A fitted model's guesses for materials that may not exist (not calculations).

## Zn(0001) on MoB(110) (α-MoB structure)
ML-r²SCAN+rVV10 results
remark: this method failed a lab check
work of separation (WoS): 2.25 J/m²

## SrAg2 (#74)
ML-r²SCAN results
orientation-averaged linear expansion coefficient α(300 K): 19.0 ×10⁻⁶ K⁻¹

## Cmce Ga(100) on Pm-3m BaSnO3(100), fit 3
ML-r²SCAN+rVV10 results
remark: this method failed a lab check
work of interfacial separation: 1.55 J/m²

## CoHf2As3 (#71)
ML-r²SCAN results
B0: 126 GPa

## La2ScRh3Sb4 (#115)
ML-r²SCAN results
predicted band gap Eg: 0.00 eV

## K5Na3Mo4O16 (P1), Mg on Na's site
ML-r²SCAN with HSE06 band edges results
remark: further charges may be stable
(1+/0) level relative to the valence band maximum: 4.62 eV

## AgCdAlS3 (Cm), interstitial Cu
an ML model of the study of a defect (r²SCAN+rVV10, against HSE06's band edges) results
remark: further charges may be stable
ΔEf of the defect at midgap under optimal growth conditions for its formation: 1.21 eV

## RhTe in contact with GaN(0001)
ML-r²SCAN results
areal energy density of the interface: 1.43 J/m²

## Cs2CeNa2Se4 (#12)
ML-r²SCAN+rVV10 results
average electron effective mass: 36 m0

## Cs8Ga5H15 (#203)
ML-r²SCAN results
effective mass of holes: 8.8 m0

## GaAlBN3 (#25)
ML-r²SCANh results
ε(0): 8.8

## C10H15Cl2N3Zn (#2)
ML-r²SCAN+rVV10 results
B0: 12.9 GPa

## Hg5TeS4 (#82)
ML-r²SCAN+rVV10 results
modulus of rigidity (G): 13.5 GPa

## NiIrGe2 (C2/m)
ML-PBEsol results
modulus of rigidity (G): 76 GPa

## C8H7ClN2 (#15)
ML-r²SCAN+rVV10 results
average electron effective mass: 4.8 m0

## a-Si0.72Al0.28O0.444N0.944
ML-r²SCAN with HSE06's shift results
remark: a learned potential made the glass; this method failed a lab check
predicted Tauc optical gap: 4.89 eV